compound	method	unrelaxed work of adhesion [J/m2]
1L-PdSe2 contacted by 1T-TaSe2	ML-r²SCAN+rVV10	0.28
monolayer GeS on Bi(0001)	ML-r²SCAN+rVV10	0.36